ML estimates for materials that may not exist (not first-principles results).

Formula  Functional  Remark  Φ_Bn [eV]
TaP(001) (I41md)/ZnSe(110) (F-43m) interface  ML-r²SCAN+rVV10 with HSE06 band edges  this method failed a lab check  0.64
MgB2(10-10) (P6/mmm)/Sb2Te3(0001) (R-3m) interface  ML-r²SCAN+rVV10 with HSE06 band edges  this method failed a lab check  -0.09
Mg(0001) (P63/mmc)/NdScO3(100) (Pnma) interface  ML-r²SCAN+rVV10 with HSE06 band edges  this method failed a lab check; 4f levels left out  1.63
I41/amd Sn(101) on P42/nmc ZrO2(101)  ML-r²SCAN+rVV10 with HSE06 band edges  this method failed a lab check  1.56